formula  space group  case  theory  remark  (+/0) defect level above the top of the valence band [eV]
ZnSnN2  I-42d  Al on Zn's site  ML-DFT-HSE06  further charges may be stable  1.11
trigonal AgCl6HfLi  P-31c  Ag-on-Hf antisite defect  ML-DFT-HSE06  further charges may be stable  0.27
orthorhombic CuO3PdSb  P2_12_12_1  Pd-on-Cu antisite defect  ML-r2SCAN with HSE06 band edges  further charges may be stable  0.56
tetragonal AsMg6N2P  I-42m  O incorporated on the P sublattice  ML-DFT-HSE06  further charges may be stable  1.95
monoclinic As3Mg2NSi2  C2  Mg vacancy  ML-DD-RSH-CAM  further charges may be stable  0.29
monoclinic As2InMgRb  C2/m  As vacancy  ML-r2SCAN with HSE06 band edges  further charges may be stable  1.02
rhombohedral F6GeRa  R-3m  interstitial F  ML-r2SCAN with HSE06 band edges  further charges may be stable  1.15
monoclinic Ba6F10Hg4Te5  Cm  interstitial Ba  ML-r2SCAN with HSE06 band edges  further charges may be stable  1.65
Mg3CdTe4  P-43m  interstitial Te  ML-DFT-HSE06  further charges may be stable  0.49
Ra3Tl2Ag4O6  P-1  Ag vacancy  ML-DFT-HSE06  further charges may be stable  0.35
monoclinic ordered Ga0.5Al0.5BO3  C2/c  Ga-on-Al antisite defect  ML-DFT-HSE06  further charges may be stable  0.55
cubic ordered CdTe0.25Se0.75  P-43m  H at an interstitial site  ML-DFT-HSE06  further charges may be stable  1.39
cubic CdRh2Se4  Fd-3m  H at an interstitial site  ML-DFT-HSE06  further charges may be stable  0.94
monoclinic Ge2O8Zr3  C2/m  Zr-on-Ge antisite defect  ML-DD-RSH-CAM  further charges may be stable  3.36
cubic HgS  F-43m  F incorporated on the S sublattice  ML-DFT-HSE06  further charges may be stable  0.39
cubic La2O7Zr2  Fd-3m  Co incorporated on the Zr sublattice  ML-r2SCAN with HSE06 band edges  further charges may be stable  1.46